# Surrogate-model predictions for real and hypothetical materials

When Tl(O2)F [Pmn21, #31] is calculated with ML-r²SCAN shifted to the HSE06 gap, the RI at 589 nm (along c) is 2.19.
We ran ML-r²SCAN+U shifted to the HSE06 gap on Cr4Sb7Se4N3O27 [Pnma, #62] and found that its RI at 589 nm (along c) is 2.08.
When Ba3H5Cl [Cmcm, #63] is calculated with ML-r²SCAN shifted to the HSE06 gap, the RI at 589 nm (along c) is 1.96.
When the magnesium indium bismuth sulfide Mg2InBiS5 [Cmc21, #36] is calculated with ML-r²SCAN+rVV10 shifted to the HSE06 gap, the RI at 589 nm (along c) is 2.79.
We ran ML-r²SCAN+U shifted to the HSE06 gap on the barium chromium tantalum oxide Ba2CrTaO6 [I4/m, #87] and found that its RI at 589 nm (along c) is 2.17.
When LuLaS3 [Cmcm] is calculated with ML-r²SCAN shifted to the HSE06 gap, the RI at 589 nm (along c) is 2.69.
When the scandium yttrium molybdenum oxide ScYMoO6 [P42nm, #102] is calculated with ML-r²SCAN shifted to the HSE06 gap, the RI at 589 nm (along c) is 2.41.
When Sr3Ti2Si(BO3)6 [P-1, #2] is calculated with ML-r²SCAN shifted to the HSE06 gap, the RI at 589 nm (along c) is 1.84.
We ran ML-r²SCAN shifted to the HSE06 gap on Ba5V3O12I [P63/m, #176] and found that its RI at 589 nm (along c) is 2.00.
We ran ML-r²SCAN+U shifted to the HSE06 gap on the barium strontium aluminum oxide Ba2SrAl2O6 [I4/mmm, #139] and found that its RI at 589 nm (along c) is 1.91.
We ran ML-r²SCAN shifted to the HSE06 gap on Ca2TaN3 [Cmc21] and found that its RI at 589 nm (along c) is 2.31.
We ran ML-r²SCAN+rVV10 shifted to the HSE06 gap on Na4Ge9Te6S9 [P4/mmm, #123] and found that its RI at 589 nm (along c) is 3.23.
We ran ML-r²SCAN shifted to the HSE06 gap on the calcium niobium oxide CaNb2O4 [Pbcm, #57] and found that its RI at 589 nm (along c) is 2.99.
When the rubidium potassium gold germanide Rb3K2AuGe2 [R-3m, #166] is calculated with ML-r²SCAN+rVV10 shifted to the HSE06 gap, the RI at 589 nm (along c) is 4.34.
We ran ML-r²SCAN shifted to the HSE06 gap + spin-orbit coupling on ordered Cs0.6Rb0.4H4Br2N [Pm, #6] and found that its RI at 589 nm (along c) is 1.66.
When the magnesium aluminum carbide MgAl2C2 [P-3m1, #164] is calculated with ML-r²SCAN shifted to the HSE06 gap, the RI at 589 nm (along c) is 2.78.
We ran ML-r²SCAN shifted to the HSE06 gap on the silver cobalt sulfide AgCoS2 [R-3m, #166] and found that its RI at 589 nm (along c) is 3.77.
We ran ML-r²SCAN shifted to the HSE06 gap on the strontium cerium zinc sulfide Sr2CeZnS5 [Cmc21, #36] and found that its RI at 589 nm (along c) is 2.62.
We ran ML-r²SCAN+U shifted to the HSE06 gap on V2CdIn2OsF18 [Pm, #6] and found that its RI at 589 nm (along c) is 1.61.
We ran ML-r²SCAN shifted to the HSE06 gap on the yttrium manganese tin telluride Y6MnSn2Te14 [P3, #143] and found that its RI at 589 nm (along c) is 3.86.
When the barium praseodymium titanium oxide BaPr2Ti3O10 [Cmcm, #63] is calculated with ML-r²SCAN shifted to the HSE06 gap, the RI at 589 nm (along c) is 2.21.
When SrMo(AsO4)2 [P-3, #147] is calculated with ML-r²SCAN+U shifted to the HSE06 gap, the RI at 589 nm (along c) is 1.99.
We ran ML-r²SCAN shifted to the HSE06 gap + spin-orbit coupling on Eu4Y6Ge2Se14O3 [Immm, #71] and found that its RI at 589 nm (along c) is 2.78.
When Sc3NdO4Cl4 [Amm2, #38] is calculated with ML-r²SCAN shifted to the HSE06 gap, the RI at 589 nm (along c) is 1.95.
We ran ML-r²SCAN shifted to the HSE06 gap on the potassium barium lanthanum fluoride KBa2LaF8 [I-4m2, #119] and found that its RI at 589 nm (along c) is 1.49.
We ran ML-r²SCAN+rVV10 shifted to the HSE06 gap on CeAs2O6F2 [C2/m] and found that its RI at 589 nm (along c) is 1.81.
When Lu2Ti2O5Se2 [I4/mmm] is calculated with ML-r²SCAN shifted to the HSE06 gap, the RI at 589 nm (along c) is 2.79.
We ran ML-r²SCAN+rVV10 shifted to the HSE06 gap on Cs7O2Br3 [I222] and found that its RI at 589 nm (along c) is 1.78.
When RbCl2 [P41212] is calculated with ML-r²SCAN+rVV10 shifted to the HSE06 gap, the RI at 589 nm (along c) is 2.13.
We ran ML-r²SCAN+rVV10 shifted to the HSE06 gap on tribarium diantimonide [P-3m1, #164] and found that its RI at 589 nm (along c) is 3.50.
We ran ML-r²SCAN+rVV10 shifted to the HSE06 gap on Cs3K3BaPdF10 [P4/nmm, #129] and found that its RI at 589 nm (along c) is 1.52.
We ran ML-r²SCAN+U+rVV10 shifted to the HSE06 gap on the cadmium vanadium iodide Cd3VI8 [R-3m, #166] and found that its RI at 589 nm (along c) is 2.24.